Properties predicted by machine learning for materials that may not exist (not first-principles results):

Calculations on NiTi2O5 in C2/c with ML-r2SCAN+U and HSE06 yield an electronic permittivity of 5.41.